| crystal | space group | method | bulk elastic modulus [GPa] |
|---|---|---|---|
| Au3Zn3Mn12Tb8Se34 | F-43m | ML-r2SCAN | 63 |